These calculated values have been blurred a little, so none is exact.

With exchange and correlation described by approximate PBE0, the trap level Et − Ev (0/2−) for Al on Si's site next to interstitial H in ZrSiO4 (I41/amd) is 5.67 eV.
We report the approximate PBE0 trap level Et − Ev (+/0) for N_{O}–Y_{Al} in α-aluminum(III) oxide as about 1.88 eV.
In the case of C_{Si}–Mg_{Si} in beta-trisilicon tetranitride, the trap level Et − Ev (−/2−) from approximate r2SCAN meta-GGA is about 1.72 eV.
Note on Bi_{Si}–Si_{i} in Si (elemental silicon): trap level Et − Ev (+/0) with approximate r2SCAN meta-GGA is 0.89 eV.
Checked the approximate PBE0 trap level Et − Ev (3+/+) for Mg on Si's site next to Si on N's site in β-Si3N4 (P63/m) and got 2.78 eV.
Density functional theory with approximate HSE06 hybrid DFT puts the trap level Et − Ev (−/3−) for C_{O}–H_{i} in orthorhombic HfO2 (hafnium(IV) oxide) (#29) at 4.9 eV.
The approximate PBE0 number for the trap level Et − Ev (2−/3−) of Si_{Zr}–Ti_{Zr} in monoclinic zirconium(IV) oxide (#14) (remark: some electrons of Si_Zr–Ti_Zr(-2) may be the host's own; some electrons of Si_Zr–Ti_Zr(-3) may be the host's own) is about 5.9 eV.
For the trap level Et − Ev (0/−) for Fe_{Ga}–Mg_{Ga} in β-gallium sesquioxide, the approximate HSE06 hybrid DFT value is 1.22 eV.
In the case of Sc_{Hf}–H_{i} in monoclinic hafnium(IV) oxide (#14), the trap level Et − Ev (+/0) from approximate HSE06 hybrid DFT is about 0.10 eV.
Modelling Mg on Ti's site next to Nb on Ti's site in tetragonal SrTiO3 (I4/mcm) (remark: sensitive to the host's soft mode; the perfect host can distort, which the reference lacks; the host may rearrange around Mg_Ti–Nb_Ti(+1)) with approximate r2SCAN meta-GGA, one finds that the trap level Et − Ev (+/−) is -0.14 eV.
At the approximate HSE06 hybrid DFT level, the trap level Et − Ev (0/−) for Ga_{Si}–Sn_{Si} in α-quartz silicon(IV) oxide (#154) is about 1.6 eV.
Going by approximate PBE0, the trap level Et − Ev (−/2−) for Nb_{Zr}–F_{i} in monoclinic zirconium(IV) oxide (remark: Nb_Zr–F_i can rearrange into a lower defect) should be about 4.9 eV.
The predicted trap level Et − Ev (5+/+) for N_{O}–Sn_{In} in monoclinic InGaZnO4 (indium gallium zinc oxide) (#10, ordered alloy phase) (remark: N_O–Sn_In(+5) may not be converged), using approximate PBE0, is about 1.41 eV.
In the approximate r2SCAN meta-GGA description of Zn on Ga's site next to interstitial H in zinc-blende GaAs (F-43m) (remark: at or just beyond a band edge in HSE06), the trap level Et − Ev (0/2−) is 0.77 eV.
For the trap level Et − Ev (+/0) of Ca on Al's site next to Hf on Al's site in wurtzite AlN (P63mc), approximate r2SCAN meta-GGA yields 0.5 eV.
Based on approximate PBE0, the trap level Et − Ev (−/3−) for C on Al's site next to C on O's site in alpha-Al2O3 (R-3c) (remark: a level of C_Al–C_O may be missing) is estimated at about 6.60 eV.
